Surrogate-model predictions

| Compound | Space group | Case | Theory | Remark | Result |
|---|---|---|---|---|---|
| SiC | P63mc | N_Si–V_Si pair [+3], 4H | estimated r2SCAN | - | diffusion barrier 6.39 eV |
| polar orthorhombic HfO2 | - | Si_Hf-N_i complex | surrogate HSE06 | shallow levels aren't counted | +2/+1 ionization level above the VBM 2.23 eV |
| baddeleyite (ZrO2) | - | Cu interstitial next to a single Cr interstitial | estimated HSE06 | shallow levels aren't counted | +1/-1 ionization level above the VBM 4.52 eV |
| theta-Al2O3 | C2/m | 1NN complex of Be occupying one Al site with substitutional Hf on the Al site | ML-HSE06 | shallow levels aren't counted | thermodynamic -1/-2 level above the valence band 6.22 eV |
| wurtzite AlN | - | Y_Al-Ni_i complex | estimated HSE06 | - | binding energy (positive if they attract) (Fermi level at the valence band's top) 0.22 eV |
| Hf0.5Zr0.5O2 in hafnia's polar orthorhombic form, with Hf and Zr in alternate (001) planes | - | F at an interstitial site paired with one Cd atom in place of a host Hf atom at nearest-neighbour distance | surrogate HSE06 | shallow levels aren't counted | transition level for -3/-5 relative to the VBM 5.53 eV |
| Ge-I | - | one Li atom in an interstitial position as a nearest neighbour of an extra Li atom between lattice sites | ML-predicted HSE06 | - | binding energy (positive if they attract) (Li_i(+1) + Li_i(+1) → Li_i–Li_i(+2)) -0.24 eV |
| α-quartz SiO2 | - | interstitial K atom and an extra K atom between lattice sites side by side | ML-HSE06 | - | binding energy (attraction positive) for K_i(-1) + K_i(+1) → K_i–K_i(0) 2.11 eV |